amorphous Hf61B13Ti13Mg13 oxide
functional: ML-r2SCAN+rVV10
remark: a learned potential made the glass
Young's modulus of elasticity: 133 GPa

Ti2CTe2 [P-3m1]
functional: ML-r2SCAN, quasi-harmonic to first order
mean linear thermal expansion coefficient at 300 K from r2SCAN: 13.4 10⁻⁶/K

crystalline Zr3W on amorphous ZrO2 with 4.5 O/nm² between them
functional: ML-DFT-r2SCAN
remark: a learned potential made the glass
unrelaxed work of separation: 3.71 J/m²

amorphous Si₀.₉B₀.₁O₀.₈₁₈N₀.₇₅₅
functional: ML-DFT-r2SCAN
remark: a learned potential made the glass
zero-frequency dielectric constant: 5.77

Cr₂SiO₄F₂ [Pnma, #62]
functional: ML-r2SCAN+U
effective mass of electrons: 6.2 mₑ

Fm-3m SrS(100) on Cmc21 Gd3GaO6(110)
functional: ML-r2SCAN+rVV10
remark: this method failed a lab check
work of separation W_sep: 0.81 J/m²

Ag₅Ru₇Br₂₉ [P2/m, #10], (0 0 1) slab
functional: ML-RPBE
ΔE_N (RPBE): 2.50 eV

Pd(111)/RbCl(100) interface
functional: ML-r2SCAN+rVV10 with HSE06 band edges
remark: this method failed a lab check
φBn: 2.68 eV

(Gd,Y)Ox-inserted amorphous SiO₂/HfO₂ (inserted cations: 50% Gd, 50% Y)
functional: ML-DFT-r2SCAN
remark: a learned potential made the glass; this method failed a lab check; the HfO2 is largely crystalline
shift in threshold voltage: -0.425 V

PbSnO3/LaYO3 on LaScO3(001)
functional: an ML model of a dielectric-dependent hybrid + SOC
remark: this method failed a lab check
barrier height for holes going from the first layer to the second layer: 0.53 eV

Al, dilute solid solution of antimony
functional: ML-DFT-r2SCAN
heat of solution with respect to the pure elemental solute: 1.37 eV

Ag₂TiO₃ [C2/m, #12], (1 0 0) slab
functional: ML-DFT-r2SCAN
valence band maximum below the vacuum level: 5.45 eV